| Formula | Symmetry | System | Theory | Remark | Result |
|---|---|---|---|---|---|
| BeSi2O5 | Ccc2 | - | ML-HSE06 | - | estimated band-gap energy 7.60 eV |
| InAs0.875Sb0.125/ZnTe on GaSb(110) | - | - | ML-HSE06 with spin–orbit coupling | this method failed a lab check | hole barrier from InAs0.875Sb0.125 into ZnTe 0.28 eV |
| AuInSn | I4/mmm, no. 139 | - | ML-r2SCAN | - | free-carrier plasma frequency 7.00 eV |
| Al7Ti3(110) surface | C2/m, no. 12 | - | ML-r2SCAN | - | specific surface energy 1.65 J m⁻² |
| MnS5Sn4 | C2/m, no. 12 | - | ML-r2SCAN+rVV10 | without LO-TO splitting | highest Γ-point phonon frequency 238 1/cm |
| hexagonal PbI2(0001) [4H polytype]/rhombohedral GeSb2Te4(0001) | - | - | ML-r2SCAN+rVV10 with HSE06 band edges | - | hole barrier from PbI2 into GeSb2Te4 -1.91 eV |
| melt-quenched amorphous Te-Ge-As-Si-Se (23 at.% Ge, 14 at.% As, 10 at.% Si and 9 at.% Se, balance Te) | - | - | ML-r2SCAN+D3 | a learned potential made the glass | energy of formation (E_form) 0.03 eV per atom |
| VP on Ge(110) | - | - | ML-r2SCAN with HSE06 band edges | this method failed a lab check | E_c − E_F at the interface 0.59 eV |
| melt-quenched amorphous silicon lithium boron oxide (Li/(Si+Li+B) = 0.21, B/(Si+Li+B) = 0.08) | - | - | ML-r2SCAN with HSE06's shift | a learned potential made the glass; this method failed a lab check | estimated Tauc optical gap 7.24 eV |
| melt-quenched amorphous AlSiON (19 at.% Al, 18.3 at.% Si, 57.6 at.% O and 5 at.% N) | - | - | an ML model of a learned potential | - | density 2.59 g/cm3 |
| Cu6NiYZn5 | Fd-3m, no. 227 | - | ML-r2SCAN, quasi-harmonic to first order | - | direction-averaged linear expansion coefficient α_L(300 K) computed with the r2SCAN functional 16.1 10⁻⁶/K |
| Ag3NbSe4 | P-43m, no. 215 | one silver and one niobium atom with their lattice sites swapped, charge: 0 | ML-r2SCAN | - | site-exchange energy for two neighboring atoms 3.42 eV |
| BaMnS5Sc2(010) surface | Cmc21, no. 36 | - | ML-r2SCAN+rVV10 | - | VBM depth below vacuum 5.42 eV |
| FeSe5Zn4(010) surface | Cm, no. 8 | from the bulk band edges | ML-r2SCAN+rVV10 | - | VBM depth below vacuum 5.39 eV |
| tetragonal Mn3Ga(001)/β-ZrMo2O8(20-1) interface | - | - | ML-r2SCAN+rVV10 | this method failed a lab check | separation work 2.24 J m⁻² |
| CdxMg1−xTe (x = 0.5)/HgxCd1−xTe (x = 0.25) heterojunction, strained to MgTe (001) | - | - | ML-HSE06 with spin–orbit coupling | this method failed a lab check | hole barrier from Cd0.5Mg0.5Te into Hg0.25Cd0.75Te -0.50 eV |
| film of anti-ThCr2Si2-type Gd2BiO2(001) on cubic Li3Sb(100) | - | - | ML-r2SCAN+rVV10 with HSE06 band edges | this method failed a lab check; 4f levels left out | E_c − E_F at the interface 0.54 eV |
| F4GaLi(001) surface | Cmcm, no. 63 | from the bulk band edges | ML-HSE06 | - | VBM depth below vacuum 11.29 eV |
| film of Pd3Ta on a-HfO2, interfacial oxygen 7 nm⁻² | - | - | ML-r2SCAN | a learned potential made the glass | W_sep (unrelaxed) 3.28 J m⁻² |
| CaAu5 | F-43m | - | ML-PBEsol with spin–orbit coupling | - | ρ(300 K) 31.8 μΩ cm |
| Hf2RuRh | P21/m | - | ML-r2SCAN | - | bulk modulus B_0 189 GPa |
| BInSc | P-3m1, no. 164 | - | ML-r2SCAN | - | formation energy per atom -0.59 eV per atom |
| MgNb2O8Th | C2, no. 5 | - | ML-r2SCAN, quasi-harmonic to first order | - | direction-averaged linear expansion coefficient α_L(300 K) computed with the r2SCAN functional 9.9 10⁻⁶/K |
| melt-quenched amorphous LaCaAlON (25.2 at.% La, 14.2 at.% Ca, 4.9 at.% Al, 48.5 at.% O and 7.2 at.% N) | - | - | ML-r2SCAN+rVV10 | a learned potential made the glass | modulus of elasticity 75 GPa |
| Ba8SSe3Te4 | R-3m, no. 166 | calculated at 300 K | ML-r2SCAN+rVV10 | - | monoisotopic lattice thermal conductivity 3.8 W m-1 K-1 |
| HfGeO4(001) with a Ni(111) overlayer | - | - | ML-r2SCAN+rVV10 | this method failed a lab check | ideal work of separation (W_sep) 1.30 J m⁻² |
| film of hexagonal Ta5N6(0001) on chalcopyrite CuBS2(101) | - | - | ML-r2SCAN+rVV10 with HSE06 band edges | this method failed a lab check | E_c − E_F at the interface 1.35 eV |
| Ac4O12Ti3 | R-3, no. 148 | - | ML-r2SCAN | - | bulk modulus B_0 157 GPa |
| zinc(II) selenide | P63/mmc, no. 194 | neutral vacant zinc site, Zn-rich limit | ML-r2SCAN | - | E_form 1.67 eV |
| melt-quenched amorphous Se-Al-Ge (9 at.% Al and 3 at.% Ge, balance Se) | - | - | ML-r2SCAN+D3 | a learned potential made the glass | estimated band gap excluding tail states 1.54 eV |
| As4B4MgO(10-2) surface | P1, no. 1 | - | ML-r2SCAN+rVV10 | - | specific surface energy 1.21 J m⁻² |
| β-AlGaO3/β-Al0.25In0.25Ga1.5O3 heterojunction, strained to β-Al1.5In0.5O3 (−201) | - | - | an ML model of a dielectric-dependent hybrid with spin–orbit coupling | this method failed a lab check | hole barrier from β-AlGaO3 into β-Al0.25In0.25Ga1.5O3 -0.30 eV |